Compound; Symmetry; System; Theory; Remark; E_vac − E_VBM [eV]
K3Zn2NiF9; P-3m1; (10-13) surface, from the bulk band edges; ML-DFT-HSE06; -; 8.18
MnFeGe2O6(001) surface; #15; from the bulk band edges; ML-r2SCAN+U; -; 5.52
Ca3MoO6; R-3; (01-12) surface, from the bulk band edges; ML-DFT-r2SCAN; -; 5.11
La2Zn3CSeO7(01-18) surface; #146; from the bulk band edges; ML-DFT-r2SCAN; -; 5.23
SnF2 (stannous fluoride); #12; (110)-oriented surface, from the bulk band edges; ML-DFT-HSE06; -; 6.23
Li2BeGeO4(10-2) surface; #14; from the bulk band edges; ML-DFT-r2SCAN; -; 6.92
Li2AgIn2AlTe6(101) surface; #122; from the bulk band edges; ML-DFT-r2SCAN; -; 5.53
europium dysprosium sulfide EuDy2S4; #62; (103)-oriented surface, from the bulk band edges; ML-r2SCAN+rVV10; 4f levels left out; 4.01
PtSi2As4(11-20) surface; #147; from the bulk band edges; ML-DFT-HSE06; -; 5.13
SiC (silicon carbide); #186; (11-20)-oriented surface, from the bulk band edges; ML-DFT-r2SCAN; -; 6.12
radium tantalum oxide Ra3Ta2O8; #166; (01-15)-oriented surface, from the bulk band edges; ML-DFT-r2SCAN; -; 6.32
calcium zinc sulfide CaZnS2; #31; (100)-oriented surface, from the bulk band edges; ML-DFT-HSE06; -; 5.85